crystal  theory  remark  mean coordination
Ni$_{52}$Zr$_{33}$Si$_{15}$ metallic glass  ML-r2SCAN  a learned potential made the glass  12
a-Sn$_{76}$Br$_{24}$ (ρ = 1.964 g/cm³)  ML-r2SCAN+rVV10  a learned potential made the glass; the potential biases the coordination  3
amorphous Co85B11Cr4  ML-r2SCAN  a learned potential made the glass  12
amorphous Ta70Ni30  ML-r2SCAN  a learned potential made the glass  13
amorphous Cr64H36 at 2.215 g/cm³  ML-r2SCAN+rVV10  a learned potential made the glass; the potential biases the coordination  7
Mo$_{82}$Cu$_{18}$ metallic glass  ML-r2SCAN  a learned potential made the glass  13
Zr$_{62}$Ni$_{34}$Si$_4$ metallic glass  ML-r2SCAN  a learned potential made the glass  12
a-Ge$_7$As$_{17}$Se$_{76}$  ML-r2SCAN+rVV10  a learned potential made the glass  2